Machine-learning estimates, not calculations

compound  space group  case  method  remark  result
β-Si₃N₄  -  defect pair of a substitutional sodium impurity at the silicon site and a substitutional oxygen impurity at the nitrogen site (NaSi–ON)  ML-HSE06  shallow levels aren't counted  charge-state transition level (0/−1) referenced to the VBM 1.5 eV
ordered Hf₀.₅Zr₀.₅O₂  Pc  defect pair of a substitutional germanium impurity at the hafnium site and a substitutional phosphorus impurity at the zirconium site (GeHf–PZr), an ordered alloy  surrogate HSE06  shallow levels aren't counted  charge-state transition level (−1/−3) referenced to the VBM 4.6 eV
Si₂N₂O  Cmc2₁  defect pair of a substitutional chlorine impurity at the nitrogen site and a substitutional tungsten impurity at the silicon site (ClN–WSi)  ML-estimated HSE06  shallow levels aren't counted  charge-state transition level (−1/−2) referenced to the VBM 5.87 eV
alpha-quartz SiO2  P3221  Nb on Si's site next to interstitial H  ML-predicted HSE06  shallow levels aren't counted  charge-state transition level (+1/0) referenced to the VBM 3.51 eV
wurtzite BeO  P6₃mc  defect pair of a substitutional tantalum impurity at the beryllium site and interstitial copper (Ta_Be–Cuᵢ)  ML-HSE06  shallow levels aren't counted  charge-state transition level (0/−1) referenced to the VBM 7.65 eV
C  Fd3̄m  defect pair of magnesium on a lattice site and scandium on a lattice site (MgC–ScC)  ML-HSE06  shallow levels aren't counted  charge-state transition level (+2/+1) referenced to the VBM 0.43 eV
α-SnO  P4/nmm  B on Sn's site next to B on Sn's site  ML-estimated HSE06  shallow levels aren't counted  charge-state transition level (+2/0) referenced to the VBM 0.15 eV
hexagonal BN  -  defect pair of a boron-on-nitrogen antisite defect and a substitutional tin impurity at the boron site (BN–SnB)  surrogate HSE06  shallow levels aren't counted  charge-state transition level (0/−1) referenced to the VBM 3.18 eV
zinc-blende Si₀.₅Ge₀.₅  -  defect pair of a substitutional nitrogen impurity at the germanium site and interstitial sodium (N_Ge–Naᵢ), an ordered alloy  ML-HSE06  shallow levels aren't counted  charge-state transition level (+1/0) referenced to the VBM 0.1 eV
anatase TiO2  I41/amd  Ti on O's site next to interstitial Co  ML-predicted HSE06  shallow levels aren't counted  charge-state transition level (+8/+7) referenced to the VBM 1.95 eV
CaF₂  Fm3̄m  defect pair of a substitutional gallium impurity at the fluorine site and interstitial nitrogen (Ga_F–Nᵢ)  ML-predicted HSE06  shallow levels aren't counted  charge-state transition level (0/−1) referenced to the VBM 5.64 eV
MgO  -  defect pair of a substitutional scandium impurity at the magnesium site and a substitutional tin impurity at the magnesium site (ScMg–SnMg)  estimated HSE06  shallow levels aren't counted  charge-state transition level (+1/0) referenced to the VBM 5.88 eV
AlAs  -  defect pair of a substitutional cadmium impurity at the aluminum site and a substitutional rhenium impurity at the aluminum site (CdAl–ReAl)  ML-predicted HSE06  shallow levels aren't counted  charge-state transition level (0/−1) referenced to the VBM 1.34 eV
bixbyite In₂O₃  Ia3̄  defect pair of a substitutional sulfur impurity at the oxygen site and a substitutional titanium impurity at the indium site (SO–TiIn)  estimated HSE06  shallow levels aren't counted  charge-state transition level (+3/+1) referenced to the VBM 1.35 eV
Si  -  defect pair of vanadium on a lattice site and interstitial vanadium  ML-HSE06  shallow levels aren't counted  charge-state transition level (+1/0) referenced to the VBM 0.7 eV
2H-WS2  P63/mmc  Sc on W's site next to Sr on W's site  ML-estimated HSE06  shallow levels aren't counted  charge-state transition level (0/−1) referenced to the VBM 0.23 eV
wurtzite ZnO  P63mc  Cu on Zn's site next to Hf on Zn's site  surrogate HSE06  shallow levels aren't counted  charge-state transition level (+2/+1) referenced to the VBM 1.87 eV
baddeleyite-type HfO₂  -  defect pair of a substitutional aluminum impurity at the hafnium site and interstitial nitrogen (Al_Hf–Nᵢ)  ML-estimated HSE06  shallow levels aren't counted  charge-state transition level (−2/−4) referenced to the VBM 4 eV
ZnGaInO₄  P2/m  defect pair of a substitutional lutetium impurity at the indium site and interstitial fluorine (Lu_In–Fᵢ), an ordered alloy  ML-HSE06  shallow levels aren't counted  charge-state transition level (+1/0) referenced to the VBM 0.41 eV
rutile SnO₂  P4₂/mnm  defect pair of a substitutional magnesium impurity at the tin site and a substitutional molybdenum impurity at the tin site (MgSn–MoSn)  ML-estimated HSE06  shallow levels aren't counted  charge-state transition level (+2/+1) referenced to the VBM 0.11 eV
sapphire (Al₂O₃)  -  defect pair of a substitutional iron impurity at the aluminum site and a substitutional silicon impurity at the oxygen site (FeAl–SiO)  ML-predicted HSE06  shallow levels aren't counted  charge-state transition level (+3/+2) referenced to the VBM 2.73 eV
cubic BAs  F4̄3m  defect pair of interstitial copper and interstitial potassium (Cuᵢ–Kᵢ)  ML-HSE06  shallow levels aren't counted  charge-state transition level (+2/0) referenced to the VBM 1.15 eV
4H-SiC  P6₃mc  defect pair of a substitutional boron impurity at the silicon site and a substitutional tellurium impurity at the silicon site (BSi–TeSi)  estimated HSE06  shallow levels aren't counted  charge-state transition level (+1/0) referenced to the VBM 2.64 eV
CdTe  -  defect pair of a substitutional tin impurity at the cadmium site and a substitutional titanium impurity at the cadmium site (SnCd–TiCd)  surrogate HSE06  shallow levels aren't counted  charge-state transition level (+4/+3) referenced to the VBM 0.23 eV